Neural-network predictions for real and hypothetical materials (not simulated directly):

[ML-r²SCAN] V₄CrAl₃ (130) (Pmmm, #47): surface energy = 2.1 J/m2
[ML-r2SCAN+rVV10] Ba₃In₄ (107) (I4/mmm, #139): surface energy = 0.6 J/m2
[ML-r2SCAN+rVV10] La₂ZnNiS₆ (010) (P1, #1): surface energy = 0.7 J/m2
[ML-r²SCAN] Zr₃W₂Ir₄ (104) (P1̄, #2): surface energy = 2.6 J/m2